At the ML-r²SCAN with hybrid band edges level, amorphous Si0.7Nb0.3O1.31N0.56 on SiGe (remark: a learned potential made the glass; this method failed a lab check) shows a CBM of Si0.7Nb0.3O1.31N0.56 relative to SiGe of 1.2 eV.

At the ML-r2SCAN level, a neutral H vacancy (VH) in InEuH (space group Cmcm, no. 63) (in the hydrogen-rich limit) shows a defect formation enthalpy ΔHf of 1.0 eV.

According to ML-r2SCAN, SbAlRh5 (space group P4/mmm) has a B0 of 210 GPa.

At the ML-HSE06 level, CuErO (space group P63/mmc, no. 194) (remark: 4f levels left out) shows a predicted band-gap energy of 0.0 eV.

At the ML-r2SCAN level, the (100) surface plane of C13H19NO2 (space group Cc, no. 9) (from the bulk band edges) shows an E_vac − E_VBM of 5.0 eV.

At the ML-HSE06 + SOC level, the interface of HgxCd1−xSe (x = 0.25) with InAs1−xPx (x = 0.25) (substrate: GaSb(001)) (remark: this method failed a lab check) shows a VBM of Hg0.25Cd0.75Se relative to InAs0.75P0.25 of -0.5 eV.

According to ML-r²SCAN+rVV10, Tl6SeTe2 (space group P31m, no. 157) has a predicted band-gap energy of 0.8 eV.

At the ML-r2SCAN level, Ag10Nb3Sr3 (space group P4mm, no. 99) shows an electron-phonon resistivity at 300 K of 29 uOhm cm.

According to ML-r2SCAN, a neutral Ni vacancy (VNi) in Ni2BaGe (space group Amm2, no. 38) (in the nickel-rich limit) has a defect formation enthalpy ΔHf of 0.4 eV.

At the ML-r²SCAN with HSE06's shift level, amorphous SnSiHfInOx (Sn:Si:Hf:In = 51:29:12:8) (remark: a learned potential made the glass; this method failed a lab check) shows a predicted Tauc gap energy ET of 3.3 eV.

At the ML-HSE06 level, In4Cd4Cu4IrLi3 (space group P4/mmm, no. 123) shows a predicted band-gap energy of 0.0 eV.

At the ML-HSE06 + SOC level, the interface of In0.875Ga0.125As0.8125P0.1875 with GaAs1−xSbx (x = 0.875) (substrate: Zn0.6875Cd0.3125Se(001)) (remark: this method failed a lab check) shows a CBM of GaAs0.125Sb0.875 relative to In0.875Ga0.125As0.8125P0.1875 of 0.8 eV.

At the ML-r2SCAN level, the (112) surface plane of Zn2Ni3W (space group P4/mmm, no. 123) shows a work function Φ of 4.7 eV.

At the ML-HSE06 level, Si on the P site (SiP) in SnZnP14 (space group Pnma, no. 62) (remark: further charges may be stable) shows an E(0/1−) - E_VBM of 0.6 eV.

At the ML-r²SCAN+rVV10 with HSE06 band edges level, the MoS2 (0001) [P63/mmc]/RbO (011) [Immm] heterojunction shows a VBM of MoS2 relative to RbO of -0.3 eV.

According to ML-r²SCAN+rVV10 with HSE06 band edges, Pm-3m TbHg(111) on Pbcn MgNb2O6(100) (remark: this method failed a lab check; 4f levels left out) has an Ec − EF at the interface of 0.5 eV.

According to ML-r²SCAN+rVV10, monolayer PdS2 on IrTe2 has an energy per unit area to separate the interface into unrelaxed slabs of 0.3 J m⁻².

At the ML-r2SCAN level, TlGe2PTe4 (space group R3m, no. 160) shows an ion-clamped dielectric constant of 25.

At the ML model of a dielectric-dependent hybrid + SOC level, the interface of BiAlxSc1−xO3 (x = 0.25) with NaNbO3 (substrate: PbTiO3(001)) (remark: this method failed a lab check) shows a VBM of BiAl0.25Sc0.75O3 relative to NaNbO3 of 0.8 eV.

According to ML-r²SCAN+rVV10, the (001) surface plane of MgCl6 (space group C2/m, no. 12) has an E_surf of 0.1 J m⁻².

At the ML-r2SCAN level, InCu4Lu (space group P63mc, no. 186) shows a predicted band-gap energy of 0.0 eV.

At the ML-r2SCAN level, Rh5AuP (space group P4/mmm) shows an E_form of -0.2 eV/atom.

At the ML model of the study of adsorption in HSE06+D4 (starting from r²SCAN+rVV10's structures) level, the (0001) surface plane of Mn6MgAs4 (space group P-6m2, no. 187) shows an adsorption energy of oxygen from HSE06 with the D4 dispersion correction of -1.1 eV.

At the ML-r2SCAN level, Sr2La3N6 (space group I4/mmm, no. 139) shows a G-modulus of 38 GPa.

According to ML-r²SCAN+rVV10, amorphous Hf61Zr23La16 oxide (remark: a learned potential made the glass) has a mass density ρm of 8.0 g cm⁻³.

At the ML-r2SCAN level, the (11-20) surface of LiYSeS (space group R3m) shows an E_surf of 0.7 J m⁻².

At the ML-r2SCAN level, Mg3Ge2Ag3 (space group P21, no. 4) shows an E_form of -0.1 eV/atom.

At the ML-PBEsol level, Al8Cu4Th (space group I4/mmm, no. 139) shows an electron-phonon resistivity at 300 K of 17 uOhm cm.

According to ML-r2SCAN, Be3Si2SnO9 (space group P1, no. 1) has an electron effective mass m* of 0.6 m0.

According to an ML model of a learned potential, amorphous As–Sb–Te–Se (20 at.% As, 13 at.% Sb, 21 at.% Te and 46 at.% Se) has a ρ_mass of 4.9 g cm⁻³.

According to ML-r²SCAN+D4, Ge3Se2S4 (space group P-4m2) (temperature: 300) has a Tr(κL)/3 of the isotopically pure material at 300 K (BTE, r2SCAN functional) of 11 W m⁻¹ K⁻¹.

At the ML-r2SCAN level, SnGa6Al6Ge3 (space group R-3m, no. 166) shows a predicted band-gap energy of 0.0 eV.